interface between Hf$_3$Ti and a-Al$_2$O$_3$, interfacial oxygen 4.5 nm⁻² / ML-r2SCAN meta-GGA (remark: a learned potential made the glass) / W$_{sep}$ (unrelaxed) 3.0 J/m2
interface between largely disordered BeHf and a-ZrO$_2$ / ML-r2SCAN meta-GGA (remark: a learned potential made the glass) / W$_{sep}$ (unrelaxed) 4.6 J/m2
interface between largely disordered Ti$_3$Bi and a-Al$_2$O$_3$, interfacial oxygen 2 nm⁻² / ML-r2SCAN meta-GGA (remark: a learned potential made the glass) / W$_{sep}$ (unrelaxed) 2.6 J/m2
interface between crystalline V$_3$Ti and a-Al$_2$O$_3$ / ML-r2SCAN meta-GGA (remark: a learned potential made the glass) / W$_{sep}$ (unrelaxed) 4.0 J/m2
interface between crystalline NbZr and a-Al$_2$O$_3$ / ML-r2SCAN meta-GGA (remark: a learned potential made the glass) / W$_{sep}$ (unrelaxed) 3.7 J/m2
interface between Bi$_3$V and a-ZrO$_2$, interfacial oxygen 4.5 nm⁻² / ML-r2SCAN meta-GGA (remark: a learned potential made the glass) / W$_{sep}$ (unrelaxed) 2.1 J/m2
GaMn on amorphous HfO2 / ML-r2SCAN meta-GGA (remark: a learned potential made the glass) / W$_{sep}$ (unrelaxed) 0.8 J/m2
interface between crystalline Ru$_3$Tc and a-HfO$_2$, interfacial oxygen 7 nm⁻² / ML-r2SCAN meta-GGA (remark: a learned potential made the glass) / W$_{sep}$ (unrelaxed) 1.9 J/m2